Learned estimates of DFT results for real and hypothetical materials (not first-principles results).

compound & space group & case & functional & remark & result \\
\hline
Nd4Mn2O7 & C2/m & - & ML-HSE06 & 4f levels left out & estimated band gap E$_g$ 1.66 eV \\
VRuSi & Ima2 & Ru and V on each other's sites, charge: 0 & ML-r2SCAN & - & antisite pair formation energy (nearby sites) 0.72 eV \\
barium cobaltite & #148 & (0001) surface plane, from the bulk band edges & ML-r²SCAN+U & - & ionization energy 3.36 eV \\
Cs$_3$LaBi$_2$Se$_6$ & #12 & Cs vacancy defect, in the growth limit that most favours this defect & ML-r²SCAN with HSE06 band edges & further charges may be stable & formation energy with the Fermi level at midgap -0.01 eV \\
NaFe & #123 & (111) surface plane & ML-r²SCAN+rVV10 & - & work function φ 2.82 eV \\
TiO$_2$(100) (rutile structure)–Pb(111) interface & - & - & ML-r²SCAN+rVV10 with HSE06 band edges & - & electron injection barrier 0.31 eV \\
ZrOS(100) [P2$_1$3] deposited on LaVO$_4$(010) [P2$_1$/c] & - & - & ML-r²SCAN+rVV10 with HSE06 band edges & - & hole barrier from ZrOS into LaVO$_4$ 2.35 eV \\
Mg2GaCr3S8 & R-3m & - & ML-r²SCAN+rVV10 & - & bulk modulus 89 GPa \\
actinium sulfide & #62 & (101) surface plane, from the bulk band edges & ML-r2SCAN & - & ionization energy 5.50 eV \\
Cs$_2$S(001) [Pnma] deposited on Zn$_2$SnO$_4$(001) [Imma] [spinel (100)] & - & - & ML-r²SCAN+rVV10 with HSE06 band edges & - & hole barrier from Cs$_2$S into Zn$_2$SnO$_4$ 1.55 eV \\
Pd(001) on NiSi(011) (MnP structure) & - & - & ML-r²SCAN+rVV10 & this method failed a lab check & interface separation energy 4.16 J m-2 \\
BSbO$_4$ & #65 & (100) surface plane & ML-r2SCAN & - & ionization energy 8.01 eV \\
SnO$_2$(101) [P4$_2$/mnm] covered by AuI(001) [P4$_2$/ncm] & - & - & ML-r²SCAN+rVV10 & this method failed a lab check & work of separation per unit area 0.30 J m-2 \\
CsHgRhCl$_6$ & #149 & - & ML-HSE06 & - & high-frequency dielectric constant 3.10 \\
CaZn$_4$Te$_5$ & #119 & (112) surface plane & ML-r2SCAN & - & surface formation energy 0.30 J m-2 \\
NbB2 on Si(001), with segregated In & - & - & ML-r²SCAN with HSE06 band edges & this method failed a lab check & electron injection barrier 0.48 eV \\